Surrogate-model predictions

A15 W (100)/Rb2Se3 (010) interface
functional: surrogate r2SCAN+rVV10
remark: this method failed a lab check: work of separation
work of separation per unit area: 1.83 J/m^2

Fm-3m Ir2P(111) on Fd-3m Ge(111)
functional: surrogate r2SCAN+rVV10
remark: this method failed a lab check: work of separation
work of separation per unit area: 3.13 J/m^2